All values below are estimates from a machine-learned model of what the named method would give, not calculations or measurements. Some random noise has been added.

The ML-r2SCAN number for the segregation energy (negative when the best interface site is more stable than a site inside the semiconductor) of the YCu2 (relaxed from COD 2310298)/Si(111) heterointerface hosting a single Zn interstitial (remark: an idealized interface) is -2.68 eV.
For the interfacial work of separation for a film of Bi(0001) on MnP-type NiGe(011) with O at 8.4 atoms per nm² at the interface (remark: this method has passed no lab check, and failed one on pairs that react), the ML-r2SCAN+rVV10 value is 1.1 J/m2.
The ML-r2SCAN data give the best-site segregation energy (interface minus semiconductor interior) for Te substituting for Si at the interface of NiGa on Si(001) (remark: an idealized interface) as -1.6 eV.
For the pair binding strength (energy by which the neutral pair lies below its separate neutral constituents) of In on the Ge sublattice immediately neighbouring the Pt interstitial in germanium, ML-HSE06 yields 0.9 eV.
What does ML-r2SCAN+rVV10 give for the film-substrate work of separation (including relaxation, with the impurity remaining on the surface where it is more stable) of the Co(0001)-on-Pt-ended PtCoO2(0001) (delafossite structure) interface carrying 6.3e14 atoms/cm² of F (remark: this method has passed no lab check, and failed one on pairs that react)? 2.37 J/m².
Within ML-r2SCAN, the bulk-to-interface segregation energy for an interface between Gd3Si5 (AlB2 type with ordered vacancies) and Ge(111) containing an interstitial Ta atom (remark: an idealized interface) comes to -3.2 eV.
ML-HSE06 | a single Sb atom replacing Si in the first coordination shell of O at an interstitial site in SiGe | neutral complex binding energy | about 0.8 eV
For the sequential binding energy (energy with which the preformed neutral cluster holds one further neutral interstitial) for a vacancy whose nearest neighbours include three S in silicon with an extra vanadium atom between lattice sites attached, the ML-HSE06 value is about 1.2 eV.
[ML-r2SCAN] The relaxed work of separation for an overlayer of Ir(111) on Fe2P-type Pd2Si(11-21) with Zr at 3.8 atoms per nm² at the buried interface (remark: not checked against measurements) is 3.0 J/m2.
Result for a pair of adjacent defects in silicon comprising interstitial Co and Y at a site normally held by Si, ML-HSE06 level, neutral complex binding energy: 2.0 eV.
Property: incremental binding energy (separate cluster and interstitial minus the combined complex, all neutral); system: the Ru_i defect attached to the dopant-decorated vacancy Be3V in Ge; ML-HSE06 value: 1.9 eV.
Modelling Li at an interstitial site at the buried interface of K-covered SiGe(110) (remark: an idealized interface) with ML-r2SCAN, one finds that the bulk-to-interface transfer energy (dopant energy at the best interface site minus that in the semiconductor) is -0.7 eV.
The ML-HSE06 functional places the complex binding energy (sum of the two neutral formation energies minus that of the neutral pair) for a substitutional Y atom and a substitutional Nb atom on neighbouring sites in germanium at about 2.81 eV.
[ML-r2SCAN] The bulk-to-interface segregation energy for a single Al interstitial at the buried interface of TiAl3-covered Ge(001) (remark: an idealized interface) is -1.8 eV.
Property: segregation energy per dopant atom; system: an extra Cu atom between lattice sites at an interface site in the WSi2/SiGe(001) stack (remark: an idealized interface); ML-r2SCAN value: -1.77 eV.
For reference, the ML-r2SCAN segregation energy per atom (most stable interface position minus a position inside the semiconductor) for an interface between amorphous Al0.6Si0.4O1.7 and Si(001) containing interstitial B (remark: an idealized interface; a learned potential made the glass) is -2.27 eV.
